Estimates, from a fitted model

Here we consider SrSn$_{0.83}$Al$_{0.17}$O$_3$, which has an ML-estimated band gap of 4.00 electron volts.

The ML-estimated bandgap of Eu$_2$S$_6$Te is roughly 1.58 eV.

In contrast, BaIn1.9Ga0.1As2 has an ML-estimated band gap of 0.81 electron-volts.

Worth remembering: NaZnSbSe3 has an ML-estimated band gap of 1.22 electron-volts.

As a reference point, Tm$_3$BaO has an ML-estimated Debye temperature θ_D of 230 K.

OK so Ba$_2$Mg$_4$AlAs$_5$ has an ML-estimated E_g of 1.21 eV.

// cubic Sc$_6$Pd$_7$Al$_{12}$Ge$_4$ (Fm$\bar{3}$m, No. 225): ML-estimated lattice constant a is 1.034 nm

Datasheet — Lu$_{0.4}$Yb$_{0.6}$
ML-estimated incompressibility ........ 24.0 gigapascals